Surrogate-model predictions

{"compound": "diamond cubic Si", "space_group": "Fd-3m", "system": "Co at an interstitial site adjacent to interstitial Li", "method": "ML-predicted HSE06", "remark": "shallow levels aren't counted", "(+2/+1) level measured from the valence band maximum [eV]": 0.68}
{"compound": "4H-SiC", "system": "1NN complex of Pt on the Si sublattice with Zr substituting for Si", "method": "surrogate HSE06", "binding energy (positive if they attract) (between neutral defects) [eV]": 0.23}
{"compound": "LiTaO3", "system": "interstitial Co atoms in charge state +1, rhombohedral", "method": "estimated r2SCAN", "migration energy [eV]": 1.34}
{"compound": "Al2O3", "space_group": "R-3c", "system": "tantalum migration by the vacancy mechanism, corundum, on Al's site, paired with a vacancy of Al, charge -1", "method": "ML-predicted HSE06", "hopping barrier for long-range diffusion [eV]": 2.77}
{"compound": "AlN", "space_group": "P63mc", "system": "Ag_i in charge state +2, wurtzite", "method": "estimated HSE06", "kinetic barrier to long-range diffusion [eV]": 1.13}
{"compound": "monoclinic ZrO2", "space_group": "P21/c", "system": "Re-on-Zr substitution immediately neighbouring interstitial K", "method": "ML-predicted HSE06", "binding energy for all-neutral constituents [eV]": 0.9}
{"compound": "monoclinic HfO2", "space_group": "P21/c", "system": "C-on-O substitution and a single Mn atom replacing Hf on neighbouring sites", "method": "surrogate HSE06", "remark": "shallow levels aren't counted", "(+5/+4) level measured from the valence band maximum [eV]": 1.84}
{"compound": "wurtzite GaN", "space_group": "P63mc", "system": "complex of a Be_Ga substitution and Se in place of one N atom", "method": "estimated HSE06", "energy released by the reaction Be_Ga(-1) + Se_N(+1) → Be_Ga–Se_N(0) [eV]": 1.24}